crystal & space group & case & theory & remark & result \\
\hline
cubic ZrCoBi(110)/orthorhombic Ta$_{3}$N$_{5}$(001) interface & - & - & ML-r2SCAN+rVV10 & this method failed a lab check & ideal work of separation (W$_{sep}$) 2.2 J/m² \\
Mn & I$\bar{4}$3m & dilute limit of Mo doping & ML-r2SCAN & - & solution energy referenced to the solute's elemental chemical potential 0.0 eV \\
Sc$_{6}$RuGe$_{2}$ & P$\bar{6}$2m & - & ML-r2SCAN & - & ΔE$_{f}$ -0.7 eV atom⁻¹ \\
Hf$_{4}$Ti$_{4}$AlPd$_{2}$Rh$_{2}$ & P4/mbm & - & ML-r2SCAN & - & ΔE$_{f}$ -0.6 eV atom⁻¹ \\
bilayer Sb$_{3}$TeCl$_{7}$ & - & - & ML-r2SCAN+rVV10 & this method failed a lab check & work of adhesion (W$_{ad}$) 0.22 J/m² \\
MgGeSe$_{4}$ & P31m & Mg vacancy migration, ion charge: 2, path: the easiest & ML-r2SCAN on a learned potential's paths & - & migration barrier E$_{m}$ 1.0 eV \\
largely disordered LuW on amorphous HfO2 with 2 O/nm² between them & - & - & ML-r2SCAN & a learned potential made the glass; this method failed a lab check & effective work function 3.5 eV \\
(110) RaSiO$_{3}$ surface & Pbcn & from the bulk band edges & ML-r2SCAN+U & - & IP 6.1 eV \\
KCuTiSe$_{2}$S & P2$_{1}$/m & - & ML-HSE06 & - & ε$_{∞}$ 8 \\
Lu$_{3}$V gate electrode on SiO$_{2}$ & - & - & ML-r2SCAN & a learned potential made the glass & unrelaxed work of separation 3.5 J/m² \\
C$_{17}$H$_{16}$O$_{3}$S & P$\bar{1}$ & - & ML-r2SCAN+rVV10 & - & ΔE$_{f}$ -0.1 eV atom⁻¹ \\
Li$_{3}$CaV$_{3}$SO$_{13}$ & P$\bar{1}$ & - & ML-r2SCAN & - & predicted energy band gap 3.4 eV \\
Na$_{4}$VBr$_{6}$F & C2/m & - & ML-r2SCAN+U+rVV10 & - & ΔE$_{f}$ -1.7 eV atom⁻¹ \\
film of cubic MgAg(100) on cubic BaO(100) & - & - & ML-r2SCAN+rVV10 with HSE06 band edges & this method failed a lab check & Schottky barrier height for electrons 0.5 eV \\
LiTiSi2 & Pmmm & - & ML-r2SCAN & - & predicted energy band gap 0.0 eV \\
RbGa$_{2}$P$_{5}$O$_{16}$ & Pc & - & ML-r2SCAN & - & ΔE$_{f}$ -2.4 eV atom⁻¹ \\